Machine-learning estimates, not calculations

{"formula": "diamond cubic silicon", "case": "substitutional Al impurity neighboring a Be interstitial defect", "xc": "ML-estimated HSE06 hybrid DFT", "binding energy of the complex for (Al_Si–Be_i)[-] from Al_Si[-] + Be_i[0] (isolated defects minus complex) [eV]": 0.19}
{"formula": "beta-Ga2O3", "sg": "C2/m", "case": "Li on Ga's site next to Y on Ga's site", "xc": "ML-estimated HSE06 hybrid DFT", "binding energy of the complex for (Li_Ga–Y_Ga)[-] from Li_Ga[-] + Y_Ga[0] (isolated defects minus complex) [eV]": 0.33}
{"formula": "monoclinic hafnium oxide", "case": "La on the Hf site neighboring a vacant Hf site", "xc": "ML-predicted HSE06 hybrid DFT", "binding energy of the complex for (La_Hf–Va_Hf)[5-] from La_Hf[-] + Va_Hf[4-] (isolated defects minus complex) [eV]": -0.21}
{"formula": "4H-silicon carbide", "sg": "P63mc", "case": "Cl on the C site neighboring a Na interstitial defect", "xc": "ML-estimated HSE06 hybrid DFT", "binding energy of the complex for (Cl_C–Na_i)[+] from Cl_C[0] + Na_i[+] (isolated defects minus complex) [eV]": 0.6}
{"formula": "HfZrO4", "sg": "Pc", "case": "B on Hf's site next to interstitial H, an ordered alloy", "xc": "surrogate HSE06 hybrid DFT", "binding energy of the complex for neutral defects (isolated defects minus complex) [eV]": 5.42}
{"formula": "IGZO (InGaZnO4)", "sg": "P2/m", "case": "Mg on the Zn site neighboring the O self-interstitial, ordered alloy phase", "xc": "surrogate HSE06 hybrid DFT", "binding energy of the complex for (Mg_Zn–O_i)[2+] from Mg_Zn[0] + O_i[+] + h⁺ (isolated defects minus complex) [eV]": 0.29}
{"formula": "wurtzite gallium nitride", "case": "Al on the Ga site neighboring Br on the N site", "xc": "ML-predicted HSE06 hybrid DFT", "binding energy of the complex for (Al_Ga–Br_N)[0] from Al_Ga[0] + Br_N[0] (isolated defects minus complex) [eV]": 0.13}
{"formula": "wurtzite ZnO", "sg": "P63mc", "case": "Sc on Zn's site next to interstitial Li", "xc": "estimated HSE06 hybrid DFT", "binding energy of the complex for (Sc_Zn–Li_i)[2+] from Sc_Zn[+] + Li_i[+] (isolated defects minus complex) [eV]": -0.5}
{"formula": "zinc-blende gallium phosphide", "sg": "F-43m", "case": "As on the Ga site neighboring F on the P site", "xc": "ML-HSE06 hybrid DFT", "binding energy of the complex for (As_Ga–F_P)[-] from As_Ga[0] + F_P[-] (isolated defects minus complex) [eV]": 1.78}
{"formula": "beta-silicon nitride", "sg": "P63/m", "case": "Ca on the Si site neighboring an O interstitial defect", "xc": "surrogate HSE06 hybrid DFT", "binding energy of the complex for neutral defects (isolated defects minus complex) [eV]": 1.66}
{"formula": "bixbyite In2O3", "sg": "Ia-3", "case": "Al on In's site next to K on In's site", "xc": "surrogate HSE06 hybrid DFT", "binding energy of the complex for (Al_In–K_In)[+] from Al_In[0] + K_In[+] (isolated defects minus complex) [eV]": 0.94}
{"formula": "calcium fluoride (CaF2)", "sg": "Fm-3m", "case": "C on the F site neighboring O on the F site", "xc": "surrogate HSE06 hybrid DFT", "binding energy of the complex for (C_F–O_F)[0] from C_F[+] + O_F[-] (isolated defects minus complex) [eV]": 2.3}
{"formula": "diamond-cubic germanium", "sg": "Fd-3m", "case": "substitutional N impurity neighboring a Na interstitial defect", "xc": "ML-HSE06 hybrid DFT", "binding energy of the complex for (N_Ge–Na_i)[0] from N_Ge[-] + Na_i[+] (isolated defects minus complex) [eV]": 0.91}
{"formula": "sapphire (alumina)", "case": "Cu on the Al site neighboring a Cu interstitial defect", "xc": "surrogate HSE06 hybrid DFT", "binding energy of the complex for (Cu_Al–Cu_i)[3-] from Cu_Al[2-] + Cu_i[-] (isolated defects minus complex) [eV]": 0.19}
{"formula": "w-aluminum nitride", "case": "Fe on the Al site neighboring Mg on the Al site", "xc": "ML-estimated HSE06 hybrid DFT", "binding energy of the complex for (Fe_Al–Mg_Al)[0] from Fe_Al[0] + Mg_Al[0] (isolated defects minus complex) [eV]": 0.5}
{"formula": "2H-WS2", "sg": "P63/mmc", "case": "Mg on W's site next to a vacancy of W", "xc": "ML-estimated HSE06 hybrid DFT", "binding energy of the complex for E_F = E_v + E_g/2 (isolated defects minus complex) [eV]": 1.21}
{"formula": "cubic gallium arsenide", "case": "Cl on the As site neighboring Cu on the Ga site", "xc": "ML-HSE06 hybrid DFT", "binding energy of the complex for (Cl_As–Cu_Ga)[0] from Cl_As[2+] + Cu_Ga[2-] (isolated defects minus complex) [eV]": 1.81}
{"formula": "2H-tungsten diselenide", "sg": "P63/mmc", "case": "Al on the W site neighboring Be on the W site", "xc": "ML-estimated HSE06 hybrid DFT", "binding energy of the complex for neutral defects (isolated defects minus complex) [eV]": 0.92}
{"formula": "MgO", "sg": "Fm-3m", "case": "B on Mg's site next to Ge on Mg's site", "xc": "estimated HSE06 hybrid DFT", "binding energy of the complex for neutral defects (isolated defects minus complex) [eV]": 1.77}
{"formula": "monoclinic zirconia", "sg": "P21/c", "case": "Sn on the Zr site neighboring Ta on the Zr site", "xc": "estimated HSE06 hybrid DFT", "binding energy of the complex for (Sn_Zr–Ta_Zr)[+] from Sn_Zr[0] + Ta_Zr[+] (isolated defects minus complex) [eV]": 0.09}
{"formula": "rutile germanium dioxide", "case": "Al on the Ge site neighboring Be on the Ge site", "xc": "ML-estimated HSE06 hybrid DFT", "binding energy of the complex for (Al_Ge–Be_Ge)[-] from Al_Ge[-] + Be_Ge[0] (isolated defects minus complex) [eV]": 0.4}
{"formula": "alpha-tin monoxide", "case": "Ga on the Sn site neighboring S on the O site", "xc": "estimated HSE06 hybrid DFT", "binding energy of the complex for neutral defects (isolated defects minus complex) [eV]": 0.27}
{"formula": "cubic boron arsenide", "case": "P on the B site neighboring a Mn interstitial defect", "xc": "ML-HSE06 hybrid DFT", "binding energy of the complex for E_F = E_v + E_g/2 (isolated defects minus complex) [eV]": 0.29}
{"formula": "zinc-blende SiGe", "case": "Ga on the Ge site neighboring a H interstitial defect, ordered alloy phase", "xc": "ML-predicted HSE06 hybrid DFT", "binding energy of the complex for (Ga_Ge–H_i)[2-] from Ga_Ge[-] + H_i[-] (isolated defects minus complex) [eV]": -0.33}